None of the values below was calculated or measured; each is a machine-learned estimate of what the named method would yield. Some random noise has been added.

ML-HSE06 | the C_i defect trapped by the vacancy-dopant cluster Bi3V in Si-I | interstitial trapping energy (energy before capture minus energy after, neutral charge states throughout) | about 1.4 eV
Question: For P_Sb–Au_i in GaSb, what is the pairing energy for neutral pair from neutral constituents (positive = bound) in ML-HSE06? Answer: 0.0 eV.
According to ML-r2SCAN, the interface segregation energy (lowest-energy interface site minus semiconductor bulk site) for the Ti interstitial located at the Si (001)/La5Si3 boundary (remark: an idealized interface) equals -1.3 eV.
For the In (101)/B-terminated MgB2 (0001) boundary decorated with 2.7e14 Al atoms per square centimetre (remark: not checked against measurements), we find the ML-r2SCAN work of separation after relaxation to be 1.65 J/m2.
If you need the pair binding energy (neutral pair from neutral constituents, isolated defects minus complex) for the (Mg_Ge–Cu_i) defect complex in zinc-blende SiGe (ordered alloy), ML-HSE06 gives 2.01 eV.
The relaxed work of adhesion that ML-r2SCAN assigns to the Zn (0001)/β-gallia-structured Ga2O3 (100) stack with N at a coverage of 3/4 ML between the layers (remark: not checked against measurements) is 0.2 J/m2.
Using ML-HSE06, we find that the E$_b$ (positive if bound) for neutral defects for Hf-site Ni adjacent to an interstitial Au atom in zircon-type hafnium silicate is about 4.0 eV.
ML-r2SCAN | the Bi (0001)/Al-terminated V2AlC (0001) stack with 11.3 atoms/nm² of F between the layers (remark: not checked against measurements) | relaxed separation work (lower of the values for leaving the impurity on the film or on the substrate) | about 0.0 J/m2
Here the binding energy Eb for neutral pair from neutral constituents (> 0 is attractive) for Nb_La–Pd_i in hexagonal lanthanum sesquioxide is given by ML-HSE06 as 1.6 eV.
Method: ML-r2SCAN; property: relaxed work of separation (cost per unit area of detaching the film, with the impurity on the more favourable face); structure: CaF2 (111) coated with Co (0001), with H impurities at 5.2e14 cm⁻² at the boundary (remark: not checked against measurements); value: 0.2 J/m2.
The ML-r2SCAN number for the bulk-to-interface transfer energy (dopant energy at the best interface site minus that in the semiconductor) of Te on a host lattice site at the interface of Ni on Si (001) (remark: an idealized interface) is -2.04 eV.
Based on ML-r2SCAN+rVV10, the work of separation (relaxed separated slabs minus the joined interface, per unit area, with the impurity on its preferred side) for Au (001) on VC (001) with Mn at a coverage of 1.18 ML between them (remark: this method has passed no lab check, and failed one on pairs that react) is estimated at about 3.8 J/m2.
ML-HSE06 | Au on Ge's site next to Co on Ge's site in diamond-cubic Ge (Fd-3m) | binding energy E_b (neutral defects, > 0 is attractive) | 0.2 eV
Property: complex binding energy for neutral pair from neutral constituents (> 0 is attractive); system: the beryllium-lithium pair (BeSi–LiGe) in zinc-blende Si0.5Ge0.5 (F-43m, No. 216, ordered alloy); ML-HSE06 value: 1.1 eV.
ML-r2SCAN+rVV10 puts the work of separation (relaxed separated slabs minus the joined interface, per unit area, with the impurity on its preferred side) for the interface between Sr (111) and Ta2C (01-11) containing 8.6e14 Cr atoms per square centimetre (remark: this method has passed no lab check, and failed one on pairs that react) at about 1.93 J/m2.
Using ML-HSE06, we find that the full dissociation energy (cost of separating the cluster into a vacancy and individual dopants, all neutral) for a vacancy decorated with one N and one Be on adjacent substitutional sites in Ge is 2.31 eV.
[ML-r2SCAN] The bulk-to-interface transfer energy (dopant energy at the best interface site minus that in the semiconductor) for an interstitial Li atom at the HfB2 (AlB2 type)/Si (001) interface (remark: an idealized interface) is about -0.6 eV.
